| formula | space group | system | method | result |
|---|---|---|---|---|
| KBa2TcN4 | Pmn21 | - | ML-DFT-r2SCAN | r2SCAN gap without SOC 2.09 eV |
| rhombohedral perovskite-type LaAlO₃(101̄0) with a Ga(010) overlayer | - | - | ML-r2SCAN+rVV10 | interfacial distance 1.56 angstrom |
| NiH28C24N2O9 | P-1 | - | ML-r2SCAN+rVV10 | Pugh's ratio B/G 2.17 |
| FrClF4 | C2/c | - | ML-r2SCAN + spin-orbit coupling | valence-band spin-splitting energy 0.00 meV |
| Cu₂InGa₂ | P6₃/mmc | - | ML-DFT-r2SCAN | interband ε2 at 1.25 eV 31.3 |
| Ca₂PdSn₂ | C2/m | - | ML-DFT-r2SCAN | reflectivity (633 nm) 46.0 % |
| Sr2CrPt4Ge3 | P-4m2 | - | ML-DFT-r2SCAN | stiffness coefficient c66 10.6 GPa |
| Y₂GeO₄(CO₃) | P1̄ | V_Y[0] defect, Y-rich | ML-DFT-r2SCAN | total magnetic moment change ΔM 1.06 μB |
| H₄B₂O₄ (tetrahydroxydiboron) | P2₁/c | - | ML-r2SCAN+rVV10 shifted to the HSE06 gap | predicted E_onset − Eg 0.201 eV |
| CaY₂Pd₂ | P4/mbm | - | ML-DFT-r2SCAN | stiffness coefficient c12 64 GPa |
| Ba₄Gd₄Cu₈NiGe₇ | P3̄m1 | - | ML-DFT-r2SCAN | stiffness coefficient c11 128 GPa |
| Ca₈Bi₅P | I4̄ | - | ML-r2SCAN+rVV10 | DOS at the Fermi level 0.612 per eV per atom |
| YTeO₃(NO₃) | Cmce | - | ML-r2SCAN+rVV10 and r2SCAN | vibrational frequency with the highest IR intensity 1310 1/cm |
| V₅MoMn₄ | P4/mmm | - | ML-DFT-r2SCAN | max. plasma freq. 4.07 eV |
| ZrVSi2O7 | C2 | - | ML-r2SCAN+U and HSE06 | combined IR intensity of all vibrational modes 10666 km/mol |
| BaLaGaO₄ | P2₁2₁2₁ | - | ML-r2SCAN+rVV10 | density 6.42 g/cc |
| LaNi₂Al₁₀ | Cmcm | - | ML-DFT-r2SCAN | magnitude of the spin polarization at the Fermi level 2.5 % |
| Zr2Al3Ga3Cu3Pd2 | Cm | - | ML-DFT-r2SCAN | absorptance averaged over the solar spectrum in the opaque limit 44.4 % |
| Sr₈Rh₂Ir₃ | Cmmm | - | ML-DFT-r2SCAN | energy of the lowest-lying plasmon 8.1 eV |
| Ca₃Pt₃SiP₂ | P6̄2m | - | ML-DFT-r2SCAN | interband ε2 at 2 eV 12.3 |
| H₁₄C₂₁SO₂ | R3̄m | - | ML-r2SCAN+rVV10 shifted to the HSE06 gap | zero-frequency electronic refractive index 1.99 |
| Zr₄Mn₃Rh | Pmmm | - | ML-DFT-r2SCAN | DOS at the Fermi level 0.92 per eV per atom |
| ScPSe₄ | P2₁/c | - | ML-DFT-r2SCAN | total magnetic moment per atom 0.000 Bohr magnetons per atom |
| Mg₃PdPtAuZn₃ | P6̄ | - | ML-DFT-r2SCAN | max. plasma freq. 6.41 eV |